Neural-network predictions for real and hypothetical materials.

- SrClF (space group P4/nmm, tetragonal): ML-DFT-r2SCAN bulk modulus 54 GPa
- amorphous Ga71As19Zn10 oxide: ML-r²SCAN+rVV10 (remark: a learned potential made the glass) Young's modulus 98 GPa
- PuP2IO8 (space group C2/m, monoclinic): ML-DFT-r2SCAN formation energy -2.3 eV per atom
- melt-quenched amorphous P0.78Sr0.14Zr0.08O2.25: ML-r²SCAN with HSE06's shift (remark: a learned potential made the glass; this method failed a lab check) predicted Tauc gap 6.3 eV
- SiO2/HfO2 (amorphous, oxide dipole layer with B/Dy = 75/25): ML-DFT-r2SCAN (remark: a learned potential made the glass; this method failed a lab check; the HfO2 is largely crystalline) threshold shift -0.23 V
- Bi (space group R-3m, rhombohedral), tellurium dissolved at low concentration: ML-r²SCAN+rVV10 heat of solution from its element -0.1 eV
- C8H14 (space group P2_1/c, monoclinic), (100) slab: ML-r²SCAN+rVV10 surface energy 0.1 J/m²
- La2Pd5Zn5 (space group Pmmm, orthorhombic), (010) slab: ML-DFT-r2SCAN surface energy 1.2 J/m²
- MnZn2N2 (space group P-3m1): ML-r²SCAN, quasi-harmonic to first order mean linear thermal expansion at 300 K by r2SCAN 15 10⁻⁶/K
- Co6OsPt (space group P-6m2, hexagonal), (0001) slab: ML-RPBE adsorption energy of CO by RPBE -1.7 eV
- CeFe4O2F11 (space group P-1): ML-r²SCAN+U+rVV10 predicted band gap 0.5 eV
- YSc2Pd9 (space group P4/mmm, tetragonal): ML-DFT-r2SCAN plasma frequency 4.2 eV
- K2Se (space group Fm-3m, cubic): ML-r²SCAN+rVV10 formation energy -1.3 eV per atom
- BaSc2F8 (space group C2/m, monoclinic), (20-1) slab: ML-DFT-r2SCAN ionization energy 9.3 eV
- HfNiBe4 (space group P-6m2, hexagonal), (11-21) slab: ML-DFT-r2SCAN surface energy 2.5 J/m²
- SiO2/HfO2 (amorphous, oxide dipole layer with Be/Nd = 50/50): ML-DFT-r2SCAN (remark: a learned potential made the glass; this method failed a lab check; the HfO2 is largely crystalline) threshold shift -0.31 V
- Zn3Cd5Sb8 (space group P1, triclinic), temperature: 300: ML-r²SCAN+rVV10 mean lattice thermal conductivity with one isotope of each element at 300 K by the Boltzmann equation in r2SCAN 1.3 W/(m K)
- Na2AgPSe4 (space group I-4): ML-r²SCAN+rVV10 electron effective mass 0.7 electron masses
- melt-quenched amorphous Te0.59La0.41O1.795: an ML model of a learned potential density 5.2 g/cm³
- CsK2Au3S9 (space group C2/c, monoclinic): ML-DFT-HSE06 predicted band gap 2.9 eV
- Mg4As2O (space group I4/mmm, tetragonal), (001) slab, from the bulk band edges: ML-r²SCAN+rVV10 ionization energy 4.4 eV
- CaF2(110)/Sr4P2O(001) interface: ML-r²SCAN+rVV10 (remark: this method failed a lab check) work of separation 0.8 J/m²
- Hf9CdH12C3N12 (space group P-1, triclinic): ML-r²SCAN+rVV10 predicted band gap 1.5 eV
- CaSnI4 (space group C2/m, monoclinic): ML-r²SCAN+rVV10 mean lattice thermal conductivity with one isotope of each element at 300 K by the Boltzmann equation in r2SCAN 1.0 W/(m K)